Properties predicted by machine learning for possibly hypothetical materials:

Task: estimate the ML-r2SCAN+rVV10 result for the (210) face of K5GeP3 (Pnma, no. 62) (from the bulk band edges).
Answer: EA 1.56 eV

Task: estimate the ML-r2SCAN+U result for the (100) face of Rb3GaY6O12 (Fm-3, no. 202).
Answer: occupied surface-state level above the bulk VBM 0.380 eV

Q: What does ML-r²SCAN give for LuNiSi2 (Cmcm)?
A: The elastic constant C11 is 208 GPa.

Task: estimate the ML-r2SCAN+rVV10 result for Al2AgCsCl8 (P-3, no. 147).
Answer: D_calc 2.97 g cm⁻³